Machine-learning estimates, not calculations

MAX-phase Ti$_{2}$GaN (0001) deposited on cubic SrMg (110) / ML-r2SCAN+rVV10 / work of separation 2.25 J/m²
orthorhombic CuSe$_{2}$ (010) deposited on tetragonal SrGa$_{4}$ (112) / ML-r2SCAN+rVV10 / work of separation 1.11 J/m²
P63/mmc Ru(10-10) on R-3c NdAlO3(10-14) / ML-r2SCAN+rVV10 (remark: this method failed a lab check: work of separation) / work of separation 1.78 J/m²
tetragonal RbAlF$_{4}$ (100) deposited on tetragonal BaTe$_{2}$ (101) / ML-r2SCAN+rVV10 / work of separation 0.44 J/m²
cubic Rb$_{2}$TeCl$_{6}$ (100) deposited on tetragonal ZnP$_{2}$ (001) / ML-r2SCAN+rVV10 / work of separation 0.39 J/m²
I4/mcm Hf2Si(101) on Pm-3m TmMg(100) / ML-r2SCAN+rVV10 / work of separation 2.76 J/m²
orthorhombic NbB (010) deposited on trigonal GeO$_{2}$ (01$\bar{1}$1) / ML-r2SCAN+rVV10 (remark: this method failed a lab check: work of separation) / work of separation 3.51 J/m²
β-DyH$_{2}$ (110) deposited on cubic AgBr (110) / ML-r2SCAN+rVV10 (remark: this method failed a lab check: work of separation) / work of separation 1.4 J/m²
orthorhombic CuTe (001) deposited on hexagonal TiB$_{2}$ (10$\bar{1}$2) / ML-r2SCAN+rVV10 / work of separation 1.43 J/m²
hexagonal VB$_{2}$ (10$\bar{1}$1) deposited on orthorhombic MoO$_{3}$ (100) / ML-r2SCAN+rVV10 (remark: this method failed a lab check: work of separation) / work of separation 1.13 J/m²
Fm-3m Pd(111) on R-3m Bi2Se3(0001) / ML-r2SCAN+rVV10 (remark: this method failed a lab check: work of separation) / work of separation 1.41 J/m²
α-Ti$_{3}$SiC$_{2}$ (0001) deposited on 4H SiC (0001)A / ML-r2SCAN+rVV10 (remark: this method failed a lab check: work of separation) / work of separation 5.38 J/m²